Machine-learning estimates, not calculations

[ML-HSE06] h-BN (space group P63/mmc), complex of Sr at a B site and Zn replacing a B atom (remark: shallow levels aren't counted): +1/0 level relative to the VBM = 0.98 eV
[ML-estimated HSE06] wurtzite AlN, As_N-Nb_Al complex (remark: shallow levels aren't counted): transition level above valence band (+2/+1) = 2.96 eV
[ML-predicted HSE06] α-quartz SiO2 (space group P3221), complex of Ga at a site normally held by Si and P on the O sublattice at nearest-neighbour separation (remark: shallow levels aren't counted): +4/+2 thermodynamic level (from VBM) = 0.94 eV
[ML-predicted HSE06] zinc-blende ZnS, nearest-neighbour pair of Al at a site normally held by Zn and In occupying one Zn site (remark: shallow levels aren't counted): thermodynamic charge transition level (+2/+1) from the valence band = 2.76 eV